Estimated by a model fitted to DFT

Task: estimate the ML-predicted r2SCAN+rVV10 result for P42/nmc hafnium oxide (001)/P63/mmc tungsten disulfide (0001).
Answer: ideal work of separation (W_sep) 0.35 J m-2

Task: estimate the ML-predicted r2SCAN+rVV10 result for P6/mmm tantalum diboride (10-12)/I4/mcm dicobalt boride (110).
Answer: ideal work of separation (W_sep) 4.1 J m-2

Task: estimate the ML-predicted r2SCAN+rVV10 result for R-3m KDyS2(10-14)/Pnma cesium lead bromide (010).
Answer: ideal work of separation (W_sep) 0.63 J m-2

Task: estimate the ML-predicted r2SCAN+rVV10 result for R3m nickel(II) sulfide (11-20)/R-3m Ba3As2O8(0001) (remark: this method failed a lab check: work of separation).
Answer: ideal work of separation (W_sep) 0.41 J m-2

Task: estimate the ML-predicted r2SCAN+rVV10 result for Pnma chrome carbide (101)/R-3m copper aluminum oxide (11-20) (remark: this method failed a lab check: work of separation).
Answer: ideal work of separation (W_sep) 1.88 J m-2

Task: estimate the ML-predicted r2SCAN+rVV10 result for Fdd2 Y3Ge5(001)/P63/mmc magnesium(0001).
Answer: ideal work of separation (W_sep) 1.55 J m-2

Task: estimate the ML-predicted r2SCAN+rVV10 result for F-43m gallium arsenide (110)/F-43m ThNiSn(110).
Answer: ideal work of separation (W_sep) 1.58 J m-2

Q: What does ML-predicted r2SCAN+rVV10 give for R3m nickel(II) sulfide (11-20)/Fm-3m yttrium monoselenide (100)?
A: The ideal work of separation (W_sep) is 1.93 J m-2.

Q: What does ML-predicted r2SCAN+rVV10 give for I4/mcm Fe2B(101) on Im-3m Ta(100)?
A: The ideal work of separation (W_sep) is 4.87 J m-2.

Q: What does ML-predicted r2SCAN+rVV10 give for AgMg(110) on top of ruthenium diboride (210) (remark: this method has passed no lab check, and failed one on pairs that react)?
A: The separation work is 2.58 J m-2.

Q: What does ML-predicted r2SCAN+rVV10 give for P42/mnm iridium oxide (101)/I4/mmm molybdenum disilicide (001)?
A: The ideal work of separation (W_sep) is 3.65 J m-2.

Q: What does ML-predicted r2SCAN+rVV10 give for iridium(001) on top of B-ended ditungsten boride (001) (remark: this method has passed no lab check, and failed one on pairs that react)?
A: The separation work is 5.27 J m-2.

Q: What does ML-predicted r2SCAN+rVV10 give for I4/mcm pentamolybdenum trisilicide (100)/Cmcm magnesium dititanate (001) (remark: this method failed a lab check: work of separation)?
A: The ideal work of separation (W_sep) is 1.76 J m-2.

Q: What does ML-predicted r2SCAN+rVV10 give for Cmce Ba5Sb4(100)/Pnma barium chloride (100)?
A: The ideal work of separation (W_sep) is 0.79 J m-2.

Q: What does ML-predicted r2SCAN+rVV10 give for Fd-3m LaRu2(111)/Cmcm Pd3Te2(010)?
A: The ideal work of separation (W_sep) is 2.63 J m-2.

Q: What does ML-predicted r2SCAN+rVV10 give for Fm-3m hafnium nitride (100)/Fd-3m LuIr2(100)?
A: The ideal work of separation (W_sep) is 3.16 J m-2.

Q: What does ML-predicted r2SCAN+rVV10 give for Fm-3m nickel(111)/C2/m niobium ditelluride (10-1)?
A: The ideal work of separation (W_sep) is 1.48 J m-2.

Q: What does ML-predicted r2SCAN+rVV10 give for P63/mcm Hf5Ge3(10-10)/Im-3m tungsten(110)?
A: The ideal work of separation (W_sep) is 5.16 J m-2.

Task: estimate the ML-predicted r2SCAN+rVV10 result for Pnma chrome carbide (001)/Fm-3m barium oxide (100) (remark: this method failed a lab check: work of separation).
Answer: ideal work of separation (W_sep) 1.2 J m-2

Q: What does ML-predicted r2SCAN+rVV10 give for R-3m Ti5Al2C3(0001) on Fm-3m GeTe(100) (remark: this method failed a lab check: work of separation)?
A: The ideal work of separation (W_sep) is 3.22 J m-2.

Q: What does ML-predicted r2SCAN+rVV10 give for Pm-3m YMg(110)/Pnma germanium selenide (001) (remark: this method failed a lab check: work of separation)?
A: The ideal work of separation (W_sep) is 1.72 J m-2.

Task: estimate the ML-predicted r2SCAN+rVV10 result for Pm-3m SrTl(100) on Fm-3m CaF2(110) (remark: this method failed a lab check: work of separation).
Answer: ideal work of separation (W_sep) 0.54 J m-2

Q: What does ML-predicted r2SCAN+rVV10 give for Pnma platinum silicide (100)/I4/mmm tungsten disilicide (110)?
A: The ideal work of separation (W_sep) is 2.95 J m-2.

Q: What does ML-predicted r2SCAN+rVV10 give for Cmmm Ta5B6(010)/Pm-3m lead titanate (110) (remark: this method failed a lab check: work of separation)?
A: The ideal work of separation (W_sep) is 2.07 J m-2.

Task: estimate the ML-predicted r2SCAN+rVV10 result for P63/mmc rhodium monotelluride (10-10)/Fm-3m erbium arsenide (100).
Answer: ideal work of separation (W_sep) 0.79 J m-2

Q: What does ML-predicted r2SCAN+rVV10 give for I4/m Ta4N5(100) on Fm-3m Au(100)?
A: The ideal work of separation (W_sep) is 2.23 J m-2.

Q: What does ML-predicted r2SCAN+rVV10 give for I-42d magnesium silicon arsenide (101)/Fm-3m lithium iodide (100)?
A: The ideal work of separation (W_sep) is 0.26 J m-2.

Q: What does ML-predicted r2SCAN+rVV10 give for Fm-3m sodium bromide (100)/P42/nmc zirconia(100)?
A: The ideal work of separation (W_sep) is 0.6 J m-2.

Task: estimate the ML-predicted r2SCAN+rVV10 result for Pm-3m HoMg(100)/Pm-3m ErMg(111).
Answer: ideal work of separation (W_sep) 2.13 J m-2

Task: estimate the ML-predicted r2SCAN+rVV10 result for P-31m Ta2N(11-2-1) on P4/mmm CoPt(101).
Answer: ideal work of separation (W_sep) 4.19 J m-2

Task: estimate the ML-predicted r2SCAN+rVV10 result for P4/nmm calcium hydride chloride (001)/Pnma yttrium orthoferrite (001).
Answer: ideal work of separation (W_sep) 0.63 J m-2

Task: estimate the ML-predicted r2SCAN+rVV10 result for sodium(110) on top of lanthanum gallate (100) (remark: this method failed a lab check: a work of adhesion's change between two substrates).
Answer: separation work 0.92 J m-2